All results below come from a machine-learned surrogate that estimates what the named method would give; none is a calculation or measurement. Some random noise has been added.

The ML-HSE06 value of the complex binding energy (neutral pair from neutral constituents, energy released on pairing) for a vacancy of O next to interstitial F in ceria (CeO2) (Fm-3m) is 4.38 eV.
Checked the ML-HSE06 binding energy for neutral pair from neutral constituents (energy released on pairing) for Ag on Si's site next to interstitial W in zinc-blende SiGe (F-43m, an ordered alloy) and got 1.6 eV.
ML-r2SCAN predicts the film-substrate work of separation (including relaxation, with the impurity remaining on the surface where it is more stable) for the Ir(001)/Bi₂O₃(010) interface with 2.5e14 oxygen atoms per square centimetre (remark: not checked against measurements) to be 0.6 J/m2.
The predicted separation energy per unit area (after relaxation, impurity kept on the side that minimizes the energy) for Cu(111)/Pd₂Si(0001) with 12.5 aluminum atoms per square nanometre between film and substrate (remark: not checked against measurements), using ML-r2SCAN, is 2.6 J/m2.
For reference, the ML-r2SCAN+rVV10 relaxed separation work for the Cu(111)/Si-terminated W₅Si₃(110) interface with a sheet density of 4.5e14 fluorine atoms per cm² (remark: this method has passed no lab check, and failed one on pairs that react) is 1.5 J/m2.
Evaluating the work of separation for B-terminated ScB₂(0001) covered first with 1/3 ML of carbon and then with Sn(100) (remark: not checked against measurements) with ML-r2SCAN gives 1.0 J/m2.
Note on a substitutional Ca atom complexed with a substitutional Fe atom (CaSi–FeSi) in diamond cubic silicon (Fd-3m): binding energy (positive if they attract) (between neutral defects) with ML-HSE06 is 1.8 eV.
Note that the ML-HSE06 association energy for neutral defects (> 0 is attractive) for the vacancy-palladium pair (Va_As–Pd_Ga) in zinc blende gallium(III) arsenide (#216) is 2.1 eV.
For Ta in an interstitial position adjacent to an Au atom occupying a Ge lattice site in zinc-blende GeSi (ordered alloy phase), the pair binding energy for neutral defects (positive = bound) expected from ML-HSE06 is about 1.76 eV.
Based on ML-r2SCAN, the interfacial dopant segregation energy for an interface between WB and Si(100) containing an extra aluminum atom between lattice sites (remark: an idealized interface) is estimated at -2.76 eV.
With the ML-HSE06 functional, the association energy (neutral pair from neutral constituents, energy cost of separating the pair) for a complex of a niobium dopant on a germanium site and a rhenium dopant on a silicon site in zinc-blende SiGe (F-43m, chemically ordered alloy) works out to 2.70 eV.
ML-HSE06 | Al on Si's site next to interstitial Co in zinc-blende SiGe (F-43m, an ordered alloy) | E_bind (neutral defects, positive = bound) | 1.62 eV
The ML-HSE06 result for the binding energy (positive if they attract) (between neutral defects) of a substitutional Mn dopant complexed with a substitutional Pd dopant (Mn_Ge–Pd_Ge) in diamond-cubic germanium is 0.6 eV.
The ML-r2SCAN functional places the minimum segregation energy (interface minus semiconductor interior, at the most favourable site) for interstitial molybdenum at the interface of Si(110) with an overlayer of LaGe (relaxed from COD 7222537) (remark: an idealized interface) at about -2.33 eV.
